Neural-network predictions for known or invented materials (not first-principles results).

ML-HSE06 run on Na3BeAlGe2O8 (011) surface (P21212), from the bulk band edges finished: VBM depth below vacuum = 7.6 eV
ML-r²SCAN+rVV10 run on In2TiSe5 (100) surface (P-1), from the bulk band edges finished: VBM depth below vacuum = 5.9 eV
ML-r²SCAN+rVV10 run on ordered Rb0.5K0.5GaO2 (011) surface (Pbca), from the bulk band edges finished: VBM depth below vacuum = 5.1 eV
ML-r2SCAN run on Na3Sr2RuO6 (20-1) surface (C2/m), from the bulk band edges finished: VBM depth below vacuum = 3.2 eV
ML-HSE06 run on TlNdMo2O8 (100) surface (P4/nnc), from the bulk band edges (remark: 4f levels left out) finished: VBM depth below vacuum = 8.1 eV
ML-r2SCAN run on Be2VN3 (110) surface (Cmc21), from the bulk band edges finished: VBM depth below vacuum = 6.2 eV
ML-r2SCAN run on RbK5H6 (110) surface (C2/m), from the bulk band edges finished: VBM depth below vacuum = 3.9 eV
ML-HSE06 run on CsLi2Bi (021) surface (Pmmn), from the bulk band edges finished: VBM depth below vacuum = 2.9 eV
ML-HSE06 run on K2NaAlH2F4 (112) surface (I4/mmm), from the bulk band edges finished: VBM depth below vacuum = 6.1 eV
ML-r2SCAN run on RbUSbO6 (001) surface (P41), from the bulk band edges finished: VBM depth below vacuum = 5.3 eV
ML-HSE06 run on FeAsF6 (P-1), (10-3) surface, from the bulk band edges finished: VBM depth below vacuum = 7.8 eV
ML-HSE06 run on Mg3CaO4 (111) surface (P4/mmm), from the bulk band edges finished: VBM depth below vacuum = 5.3 eV
ML-r2SCAN run on CaSn2O2(PO4)2 (131) surface (Fddd), from the bulk band edges finished: VBM depth below vacuum = 8.1 eV
ML-r²SCAN+U run on BaCoO2Cl (001) surface (Cmcm), from the bulk band edges finished: VBM depth below vacuum = 5.3 eV
ML-r²SCAN+U run on CoAs2O6 (10-11) surface (P-31m), from the bulk band edges finished: VBM depth below vacuum = 8.1 eV
ML-HSE06 run on Ga6UO12 (10-11) surface (R-3), from the bulk band edges finished: VBM depth below vacuum = 8.7 eV